Estimated by a model fitted to DFT

fcc Pd(111)/B2 TiTc(111) stack by ML-predicted r²SCAN+rVV10 -> work of separation (WoS) 5 J m-2
Fm-3m ZrC(100) on Pnma Ni2Si(100) by ML-predicted r²SCAN+rVV10 -> work of separation (WoS) 3.23 J m-2
zircon-type ZrSiO₄(100)/orthorhombic YBO₃(100) stack by ML-predicted r²SCAN+rVV10 -> work of separation (WoS) 0.97 J m-2
Im-3m Ta(110) on R-3 Y6WO12(01-12) by ML-predicted r²SCAN+rVV10 (remark: this method failed a lab check: work of separation) -> work of separation (WoS) 1.97 J m-2
orthorhombic Pd₂B(110)/rhombohedral TlBiS₂(0001) stack by ML-predicted r²SCAN+rVV10 (remark: this method failed a lab check: work of separation) -> work of separation (WoS) 0.97 J m-2
La(111) on ZnF2(110) (rutile structure) by ML-predicted r²SCAN+rVV10 (remark: this method failed a lab check: a work of adhesion's change between two substrates) -> interfacial cleavage energy 2.15 J m-2
cubic CaS(100)/tetragonal LaOF(100) stack by ML-predicted r²SCAN+rVV10 -> work of separation (WoS) 1.08 J m-2
cubic PbSe(100)/trigonal Ge₂Sb₂Te₅(0001) stack by ML-predicted r²SCAN+rVV10 -> work of separation (WoS) 0.29 J m-2